Estimated by a model fitted to DFT

surrogate hybrid DFT (HSE06) predicts that As on Si's site next to interstitial Na in α-quartz SiO2 in P3221 (remark: shallow levels aren't counted) has a charge-state transition level (0/2-) referenced to the VBM of 7.19 eV.
ML-predicted hybrid DFT (HSE06) gives a vacant O site complexed with Zr-site Ta (Va_O–Ta_Zr) in ordered Hf0.5Zr0.5O2 in Pc, no. 7 (an ordered alloy) (remark: shallow levels aren't counted) a charge-state transition level (2-/3-) referenced to the VBM of 5.18 eV.
ML-hybrid DFT (HSE06) gives vanadium (V, which isn't a vacancy) on C's site next to a vacancy of C in 4H-SiC in P63mc (remark: shallow levels aren't counted) a charge-state transition level (+/0) referenced to the VBM of 1.67 eV.
ML-predicted hybrid DFT (HSE06) predicts that Hf-site Nb complexed with Hf-site Fe (Nb_Hf–Fe_Hf) in monoclinic hafnia (remark: shallow levels aren't counted) has a charge-state transition level (2-/3-) referenced to the VBM of 4.99 eV.